Learned estimates of DFT results for known or invented materials (not first-principles results).

formula	symmetry	case	functional	remark	result
amorphous Mg58As42 oxynitride with 34% N	-	-	ML-DFT (r2SCAN)	a learned potential made the glass	form. energy -1.90 eV/atom
monoclinic ZrO₂(111̄)/cubic BP(110)	-	-	ML-r2SCAN+rVV10 with HSE06 band edges	-	ΔEv (ZrO₂ relative to BP) -3.11 eV
ordered Ti₀.₅Hf₂.₅C₂	C2/m	-	ML-DFT (r2SCAN)	-	bulk modulus B 177 GPa
monolayer MoSSe (Se side down) on ZrSiS	-	-	ML-r2SCAN+rVV10 with HSE06 band edges	this method failed a lab check	electron Schottky barrier 1.25 eV
Mg₂CSb	P6₃/mmc	-	ML-DFT (PBEsol)	-	enthalpy of formation -0.04 eV/atom
AcNiReO6	P312	Ac migration by the vacancy mechanism, charge: 3, path: the easiest	ML-r2SCAN on a learned potential's paths	-	diffusion energy barrier 2.46 eV
magnesium chromium iridium silicide Mg₂CrIr₅Si₂	P4/mbm	(110) facet	ML-DFT (r2SCAN)	-	work function φ 4.31 eV
Ba₂P₂Se₆ (barium hexaselenohypodiphosphate)	P2₁/c	O dopant on a Se site, in the growth limit that most favours this defect	ML-r2SCAN+rVV10 with HSE06 band edges	further charges may be stable	defect formation energy at mid-gap 0.54 eV
amorphous C₅₈H₁₇Si₁₂B₁₃ (mass density 2.623 g cm⁻³)	-	-	ML-r2SCAN+rVV10	a learned potential made the glass	elastic modulus (E) 299 GPa
K₃Y(PO₄)₂	P1̄	-	ML-DFT (r2SCAN)	-	static dielectric constant 9.0
amorphous Sb₃₄As₄₃Se₂₃	-	-	an ML model of a learned potential	-	density 5.30 g/cm^3
interface of β-AlIn₀.₂₅Ga₀.₇₅O₃ with β-Al₁.₂₅In₀.₅Ga₀.₂₅O₃ on β-Ga₂O₃(001)	-	-	an ML model of a dielectric-dependent hybrid+SOC	this method failed a lab check	ΔEc (β-Al₁.₂₅In₀.₅Ga₀.₂₅O₃ relative to β-AlIn₀.₂₅Ga₀.₇₅O₃) -0.09 eV